Estimates, from a fitted model

Columns: ML-estimated enthalpy of formation [eV/atom]; ML-estimated mean atomic volume [Å³]
UNi3: -0.29, 14.00
Pm-3m WTh: 0.05, 23.7
K0.7U0.3B5.67: -0.29, 10.26
PuBaSe3: -1.96, 29.1
PaSmS4: -2.02, 22.1
Th2Si: -0.62, 27.0
Ho2.98Th0.02Ga5O12: -2.94, 11.57
ThMo: -0.04, 23.6
In3Am2P5: -0.77, 24.0
U2Ga3: -0.39, 20.7
Po2Tb: -1.04, 32.0